Estimated by a model fitted to DFT

surrogate r2SCAN gives migration of interstitial Zr in La2O3 (space group P-3m1) (hexagonal, charge +4) a migration barrier of 1.74 eV.
ML-HSE06 predicts that migration of interstitial F in Cu2O (space group Pn-3m) (cuprite, charge +1) has a migration enthalpy of 1.59 eV.
ML-estimated r2SCAN predicts that Ta(Ge) diffusing via V(Ge), q = -2 in germanium has a diffusion barrier of 1.34 eV.
ML-predicted HSE06 predicts that Ga_int(+3) in orthorhombic YF3 has a migration energy of 1.53 eV.
ML-r2SCAN gives Mo_Sn with a neighbouring V_Sn [-2] in rutile SnO2 a migration enthalpy of 3.83 eV.
ML-HSE06 gives the Si_Zn–V_Zn complex [0] in ZnSe (space group F-43m) (zinc-blende) a migration enthalpy of 1.97 eV.
surrogate HSE06 gives mobile interstitial Ta in the 0 charge state in zinc-blende GaAs a migration barrier of 1.58 eV.
estimated r2SCAN gives Ar in interstitial configuration with charge 0 in bixbyite Y2O3 a migration enthalpy of 1.31 eV.
ML-predicted r2SCAN gives vanadium diffusing interstitially in α-quartz GeO2 (space group P3121) (3+ charge state) a migration barrier of 0.59 eV.
ML-estimated r2SCAN predicts that interstitial W diffusion in Si2N2O (space group Cmc21) (orthorhombic, charge +3) has a migration enthalpy of 1.12 eV.
ML-HSE06 predicts that Sc-site Y with an adjacent Sc vacancy in the -3 charge state in Sc2O3 (space group Ia-3) (bixbyite) has a migration barrier of 2.75 eV.
ML-estimated r2SCAN gives Ti interstitial [+1] in zircon, ZrSiO4 a rate-limiting migration barrier of 0.78 eV.
surrogate r2SCAN predicts that substitutional In on the Si sublattice diffusing with a Si vacancy in NiSi2 (space group Fm-3m) (fluorite-type) has a hopping barrier for long-range diffusion of 2.05 eV.
estimated r2SCAN predicts that N interstitial with charge +3 in SiO2 (space group P3221) (α-quartz) has a migration barrier of 1.36 eV.
ML-r2SCAN gives Hf in interstitial configuration [+2] in rhombohedral YOF a diffusion barrier of 1.95 eV.
ML-predicted HSE06 predicts that Cd_Si bound to a nearest-neighbour Si vacancy in charge state 0 in Si (diamond-cubic) has a migration enthalpy of 1.9 eV.
ML-r2SCAN gives Cl_N with a neighbouring V_N in charge state +3 in BN (space group P63/mmc) (hexagonal) a migration barrier of 5.16 eV.
ML-predicted HSE06 predicts that interstitial Mn diffusion in HfZrO4 (space group Pc) (ordered ferroelectric, charge +1) has a kinetic barrier to long-range diffusion of 2.03 eV.
estimated r2SCAN gives C on interstitial sites [+2] in Si3N4 (space group P63/m) (β-phase) a diffusion barrier of 1.01 eV.
ML-predicted HSE06 gives diffusing O interstitials with charge +2 in SiC (3C) a migration barrier of 3.6 eV.
surrogate r2SCAN gives the Cr interstitial carrying total charge +2 in In2O3 (space group Ia-3) (bixbyite) a migration enthalpy of 1.23 eV.
ML-predicted r2SCAN gives interstitial Ge in charge state +4 in garnet Y3Al5O12 a rate-limiting migration barrier of 1.42 eV.
estimated r2SCAN predicts that Pd_i, q = +3 in ZnO (space group P63mc) (wurtzite) has a hopping barrier for long-range diffusion of 0.88 eV.
ML-r2SCAN predicts that S migration by the interstitial mechanism in LaAlO3 (space group R-3c) (rhombohedral, charge +2) has a migration barrier of 1.45 eV.